Surrogate-model predictions

According to ML-HSE06, O diffusing interstitially in cubic indium monophosphide (InP) (#216) (zinc-blende, q = -2) has a migration barrier of 1.89 eV.